Formula, Symmetry, Case, Functional, Remark, Result
"amorphous Sb–Se–S (19 at.% Sb, 54 at.% Se and 27 at.% S)", -, -, an ML model of a learned potential, -, mass density (ρ) 4.2 g cm⁻³
amorphous Ga0.51Zr0.41Si0.08Ox, -, -, ML-r²SCAN, a learned potential made the glass, εs 15
AgPa3Ca6Na2S15, P213, -, ML-r²SCAN, -, optical permittivity ε_opt 5.4
Ga6Ba5O14, Cmc21, -, ML-TASK, -, estimated Eg 4.9 eV
NbO_x-inserted amorphous SiO2/HfO2 at a cation dose of 3.6×10¹⁴ cm⁻², -, -, ML-r²SCAN, a learned potential made the glass; this method failed a lab check; the HfO2 is largely crystalline, ΔVth -0.24 V
U2TlO6, P4mm, -, ML-r²SCAN, -, bulk modulus B0 103 GPa
BaxSr1−xZrO3 (x = 0.5)/SrZrxSn1−xO3 (x = 0.25) heterostructure (substrate: KNbO3(001)), -, -, an ML model of a dielectric-dependent hybrid with spin–orbit coupling, this method failed a lab check, barrier height for electrons going from the first layer to the second layer -0.2 eV
MgCaSbBr, R-3m, -, ML-r2SCAN+rVV10, -, electron effective mass 0.4 m₀
"amorphous Bi–As–Te (5 at.% Bi, 9 at.% As and 86 at.% Te)", -, -, ML-r²SCAN, a learned potential made the glass, εs 38
CrGe3, P-3m1, -, ML-r²SCAN, -, G-modulus 50 GPa
SmErCo4, F-43m, (100) surface, ML-RPBE, -, Cl adsorption energy (RPBE) -2.4 eV
P-62m TaN(10-11) on P4/nmm BiOBr(001), -, -, ML-r2SCAN+rVV10 with HSE06 band edges, this method failed a lab check, Ec − EF at the interface -0.6 eV
Ni2RbGeSe2O11, P21/m, -, ML-r2SCAN+U, -, E_f -1.2 eV atom⁻¹
fluorite-structured ThO2(110) covered by Nb(110), -, -, ML-r2SCAN+rVV10 with HSE06 band edges, -, Ec − EF at the interface 1.9 eV
ML arsenene contacted by Au(110), -, -, ML-r2SCAN+rVV10 with HSE06 band edges, this method failed a lab check, Ec − EF at the interface 0.6 eV
HfNi5Al4, P4/mmm, -, ML-r²SCAN, -, bulk modulus B0 172 GPa